amorphous Zn70Si20In10 oxide
functional: ML-r2SCAN+rVV10
remark: a learned potential made the glass
average bond length d_avg: 1.94 Å